Machine-learning estimates, not calculations

alpha-GaN, substitutional hafnium impurity at the gallium site complexed with a substitutional beryllium impurity at the gallium site (HfGa–BeGa) by estimated HSE06 -> association energy for neutral defects (> 0 is attractive) 3.38 eV
monoclinic HfO2 (space group P21/c), P on O's site next to Si on Hf's site by ML-predicted HSE06 -> association energy for P_O′ + Si_Hf′′ -> (P_O–Si_Hf)′′′ (> 0 is attractive) 0.36 eV
alpha-quartz GeO2, substitutional zirconium impurity at the germanium site complexed with a substitutional tungsten impurity at the germanium site (ZrGe–WGe) by ML-predicted HSE06 -> association energy for W_Ge^{•} + Zr_Ge^{×} -> (W_Ge–Zr_Ge)^{•} (> 0 is attractive) 0.3 eV
diamond (C), lithium interstitial complexed with a substitutional boron impurity (Li_i–B_C) by ML-predicted HSE06 -> association energy for n-type limit, EF = Ec (> 0 is attractive) 0.57 eV
zinc-blende GaP (space group F-43m), As on P's site next to S on P's site by estimated HSE06 -> association energy for As_P^{×} + S_P^{•} -> (As_P–S_P)^{•} (> 0 is attractive) -0.02 eV
zircon (ZrSiO4), substitutional yttrium impurity at the silicon site complexed with a substitutional aluminum impurity at the zirconium site (YSi–AlZr) by ML-HSE06 -> association energy for neutral defects (> 0 is attractive) 1.53 eV
wurtzite ZnO (space group No. 186), substitutional molybdenum impurity at the zinc site complexed with a substitutional lithium impurity at the zinc site (MoZn–LiZn) by ML-estimated HSE06 -> association energy for n-type limit, EF = Ec (> 0 is attractive) 0.56 eV
monoclinic InGaZnO4 (space group No. 10), substitutional sodium impurity at the gallium site complexed with a substitutional calcium impurity at the zinc site (NaGa–CaZn), an ordered alloy by estimated HSE06 -> association energy for Ca_Zn^{×} + Na_Ga′ -> (Ca_Zn–Na_Ga)′ (> 0 is attractive) 0.12 eV
monoclinic HfZrO4 (space group No. 7), zirconium vacancy defect complexed with a substitutional lanthanum impurity at the hafnium site (VZr–LaHf), an ordered alloy by ML-estimated HSE06 -> association energy for neutral defects (> 0 is attractive) 1.34 eV
MgO (space group Fm-3m), F on O's site next to interstitial Na by ML-HSE06 -> association energy for neutral defects (> 0 is attractive) 0.36 eV
zinc blende SiGe, fluorine interstitial complexed with a substitutional cadmium impurity at the silicon site (F_i–Cd_Si), an ordered alloy by estimated HSE06 -> association energy for Cd_Si′′ + F_i′ -> (Cd_Si–F_i)′′′ (> 0 is attractive) -0.4 eV
4H-SiC, nitrogen interstitial complexed with the fluorine interstitial (N_i–F_i) by ML-estimated HSE06 -> association energy for F_i′ + N_i^{•} -> (F_i–N_i)^{×} (> 0 is attractive) 1.81 eV
bixbyite In2O3 (space group No. 206), chlorine interstitial complexed with a substitutional silicon impurity at the oxygen site (Cl_i–Si_O) by ML-predicted HSE06 -> association energy for Si_O^{×} + Cl_i^{•} -> (Si_O–Cl_i)^{•} (> 0 is attractive) 0.91 eV
tetragonal SrTiO3 (space group I4/mcm), Ag on Ti's site next to interstitial F by ML-predicted HSE06 -> association energy for Ag_Ti^{×} + F_i^{×} -> (Ag_Ti–F_i)^{×} (> 0 is attractive) 0.92 eV
2H-MoS2, substitutional oxygen impurity at the sulfur site complexed with a substitutional gallium impurity at the molybdenum site (OS–GaMo) by ML-HSE06 -> association energy for Ga_Mo′′ + O_S^{×} -> (Ga_Mo–O_S)′′ (> 0 is attractive) 0.25 eV
zinc blende InP (space group No. 216), fluorine interstitial complexed with the chromium interstitial (F_i–Cr_i) by ML-estimated HSE06 -> association energy for Cr_i^{••} + F_i′ -> (Cr_i–F_i)^{•} (> 0 is attractive) 0.97 eV
CaF2 (space group Fm-3m), interstitial Cu next to interstitial H by surrogate HSE06 -> association energy for Cu_i^{••} + H_i^{•} -> (Cu_i–H_i)^{•••} (> 0 is attractive) -0.71 eV
diamond cubic Si, manganese interstitial complexed with a substitutional indium impurity (Mn_i–In_Si) by ML-predicted HSE06 -> association energy for In_Si′ + Mn_i^{•} -> (In_Si–Mn_i)^{×} (> 0 is attractive) 0.71 eV
wurtzite AlN (space group No. 186), substitutional lanthanum impurity at the aluminum site complexed with a substitutional gallium impurity at the aluminum site (LaAl–GaAl) by ML-HSE06 -> association energy for neutral defects (> 0 is attractive) 0.02 eV
α-Al2O3 (space group No. 167), substitutional lithium impurity at the aluminum site complexed with a substitutional fluorine impurity at the oxygen site (LiAl–FO) by estimated HSE06 -> association energy for F_O^{•} + Li_Al′ -> (F_O–Li_Al)^{×} (> 0 is attractive) 1.18 eV
Cu2O (space group Pn-3m), Ga on Cu's site next to Mg on Cu's site by ML-HSE06 -> association energy for p-type limit, EF = Ev (> 0 is attractive) -1.68 eV
low quartz (SiO2), substitutional sodium impurity at the silicon site complexed with a substitutional arsenic impurity at the silicon site (NaSi–AsSi) by estimated HSE06 -> association energy for p-type limit, EF = Ev (> 0 is attractive) -0.04 eV
h-BN, substitutional zirconium impurity at the boron site complexed with a substitutional magnesium impurity at the boron site (ZrB–MgB) by ML-estimated HSE06 -> association energy for Mg_B^{×} + Zr_B^{•} -> (Mg_B–Zr_B)^{•} (> 0 is attractive) 1.12 eV
alpha-SnO (space group P4/nmm), Te on O's site next to interstitial Mn by ML-HSE06 -> association energy for p-type limit, EF = Ev (> 0 is attractive) 0.16 eV
hexagonal La2O3 (space group P-3m1), Si on La's site next to interstitial Mn by surrogate HSE06 -> association energy for Si_La^{•} + Mn_i′ -> (Si_La–Mn_i)^{×} (> 0 is attractive) 1.34 eV
zinc blende ZnSe, substitutional tantalum impurity at the zinc site complexed with a substitutional lithium impurity at the zinc site (TaZn–LiZn) by surrogate HSE06 -> association energy for n-type limit, EF = Ec (> 0 is attractive) 0.16 eV
β-Si3N4 (space group P63/m), Ca on Si's site next to O on N's site by surrogate HSE06 -> association energy for neutral defects (> 0 is attractive) 5.15 eV
2H-WS2, substitutional tantalum impurity at the tungsten site complexed with a substitutional molybdenum impurity at the tungsten site (TaW–MoW) by surrogate HSE06 -> association energy for n-type limit, EF = Ec (> 0 is attractive) -0.16 eV
diamond-cubic Ge (space group No. 227), oxygen interstitial complexed with the beryllium interstitial (O_i–Be_i) by ML-HSE06 -> association energy for Be_i^{×} + O_i^{×} -> (Be_i–O_i)^{×} (> 0 is attractive) 0.67 eV
β-Ga2O3, substitutional nitrogen impurity at the oxygen site complexed with a substitutional aluminum impurity at the gallium site (NO–AlGa) by ML-estimated HSE06 -> association energy for Al_Ga^{×} + N_O′ -> (Al_Ga–N_O)′ (> 0 is attractive) -0.24 eV
anatase (TiO2), nickel interstitial complexed with a substitutional nitrogen impurity at the oxygen site (Ni_i–N_O) by ML-HSE06 -> association energy for EF = Ev + Eg/2 (> 0 is attractive) -0.82 eV
zircon-type HfSiO4, substitutional rhenium impurity at the silicon site complexed with a substitutional nitrogen impurity at the oxygen site (ReSi–NO) by ML-estimated HSE06 -> association energy for N_O′ + Re_Si′′′ -> (N_O–Re_Si)′′′′ (> 0 is attractive) -0.98 eV